Values estimated by a neural network for known or invented materials (not first-principles results):

La6AsSe3S2 (space group C2/m, no. 12) by ML-r²SCAN+rVV10 -> ρλ 20.3 ×10⁻¹⁶ Ω m²
DyH2 (110) covered by HfRu (110) by ML-r²SCAN+rVV10 -> shortest interatomic distance across the interface 1.97 Å
YCuO3 (space group P63/mmc) by ML-r²SCAN+U -> C11 234 GPa
AgAu4C8 (space group Ibca, no. 73) by ML-r2SCAN meta-GGA -> ρλ product along the best axis 22.9 ×10⁻¹⁶ Ω m²
glassy Si<sub>0.58</sub>Zr<sub>0.42</sub>O<sub>1.02</sub>N<sub>0.65</sub> by ML-r²SCAN+rVV10 (remark: a learned potential made the glass) -> mean number of nearest neighbours around a cation 4.83
Mo2Pt8Nb (space group P4/mmm) by ML-r2SCAN meta-GGA -> density ρ 17.8 g/cm³
MgP4 (magnesium tetraphosphide) (space group P21/c, no. 14) by ML-HSE06 hybrid DFT -> optical refractive index 2.94
Nb3P4 (space group P21/c, no. 14) by ML-r²SCAN+rVV10 -> magnetic moment per atom 0.000 μB/atom